Learned estimates of DFT results for possibly hypothetical materials (not simulated directly):

Calculations on V6NiAu5 (space group Immm) with ML-r2SCAN meta-GGA yield a lowest plasma frequency of 2.84 eV.

With ML-r2SCAN meta-GGA, we obtain for MgFe2Ga4 (space group Pnma, no. 62) a lowest plasma frequency of 1.86 eV.

Calculations on ordered SrP1.5As0.5 (space group Fmmm, no. 69) with ML-r2SCAN meta-GGA yield a lowest plasma frequency of 1.26 eV.

Calculations on WCrGe4 (space group P-3m1, no. 164) with ML-r2SCAN meta-GGA yield a lowest plasma frequency of 2.08 eV.

With ML-r2SCAN meta-GGA, we obtain for Al8Cu2Co (space group I-4m2, no. 119) a lowest plasma frequency of 4.29 eV.

With ML-r2SCAN meta-GGA, we obtain for Sr2Li4CaAl2Ag7Rh2 (space group R-3m, no. 166) a lowest plasma frequency of 3.10 eV.

Calculations on Pt2Ti5N4 (space group I4/mmm, no. 139) with ML-r2SCAN meta-GGA yield a lowest plasma frequency of 2.49 eV.

With ML-r2SCAN meta-GGA, we obtain for Nb4Cr3Pt (space group P4/mmm) a lowest plasma frequency of 3.31 eV.

With ML-r2SCAN meta-GGA, we obtain for NbGe7Bi2 (space group I4/mmm) a lowest plasma frequency of 3.51 eV.

Calculations on La2CeAl (space group P4mm) with ML-r2SCAN meta-GGA yield a lowest plasma frequency of 1.76 eV.

Calculations on Pd3Cu2Ag2 (space group C2/m) with ML-r2SCAN meta-GGA yield a lowest plasma frequency of 5.11 eV.

With ML-r2SCAN meta-GGA, we obtain for Zr6PdC4 (space group Cmcm) a lowest plasma frequency of 1.67 eV.

Calculations on LaTi4Mn5 (space group P4/mmm, no. 123) with ML-r2SCAN meta-GGA yield a lowest plasma frequency of 2.01 eV.

Calculations on Y2Ni3SbSn4 (space group P-4m2, no. 115) with ML-r2SCAN meta-GGA yield a lowest plasma frequency of 2.44 eV.

With ML-r2SCAN meta-GGA, we obtain for Nb3V7Zn2C14N (space group I4/mmm, no. 139) a lowest plasma frequency of 1.60 eV.

With ML-r2SCAN meta-GGA, we obtain for Nd2Ni3P4 (space group P-4m2, no. 115) a lowest plasma frequency of 3.08 eV.